Surrogate-model predictions for known or invented materials:

ML-r2SCAN+rVV10 predicts that glassy Zn$_{0.68}$In$_{0.32}$O$_{1.16}$ (remark: a learned potential made the glass) has a mean bond length of 2.052 Å.
ML-r2SCAN+rVV10 predicts that glassy Zr$_{0.82}$Si$_{0.14}$Ta$_{0.04}$O$_{2.02}$ (remark: a learned potential made the glass) has a mean bond length of 2.080 Å.
ML-r2SCAN+rVV10 predicts that glassy La$_{0.73}$Ta$_{0.22}$Al$_{0.05}$O$_{1.72}$ (remark: a learned potential made the glass) has a mean bond length of 2.364 Å.
ML-r2SCAN+rVV10 gives glassy Ti$_{0.79}$Si$_{0.12}$La$_{0.09}$O$_{1.955}$ (remark: a learned potential made the glass) a mean bond length of 1.989 Å.
ML-r2SCAN+rVV10 gives glassy Ti$_{0.46}$Y$_{0.35}$Zr$_{0.19}$O$_{1.825}$ (remark: a learned potential made the glass) a mean bond length of 2.127 Å.
ML-r2SCAN+rVV10 gives glassy Nb$_{0.88}$Ta$_{0.12}$O$_{2.5}$ (remark: a learned potential made the glass) a mean bond length of 1.956 Å.
ML-r2SCAN+rVV10 gives glassy SiAlO$_{x}$N$_{y}$ (Si:Al = 51:49, O:N = 72:28) (remark: a learned potential made the glass) a mean bond length of 1.751 Å.
ML-r2SCAN+rVV10 predicts that amorphous Al84Y11Hf5 oxynitride with 44% N (remark: a learned potential made the glass) has a mean bond length of 1.939 Å.
ML-r2SCAN+rVV10 gives glassy Zn$_{0.8}$Ge$_{0.14}$W$_{0.06}$O$_{1.26}$ (remark: a learned potential made the glass) a mean bond length of 1.948 Å.
ML-r2SCAN meta-GGA predicts that amorphous Co59B11Fe21Ta9 (remark: a learned potential made the glass) has a mean bond length of 2.513 Å.
ML-r2SCAN+rVV10 predicts that glassy Ga$_{0.41}$In$_{0.36}$Sn$_{0.23}$O$_{1.62}$ (remark: a learned potential made the glass) has a mean bond length of 2.040 Å.
ML-r2SCAN+rVV10 predicts that amorphous Zn63Zr33In4 oxide (remark: a learned potential made the glass) has a mean bond length of 2.050 Å.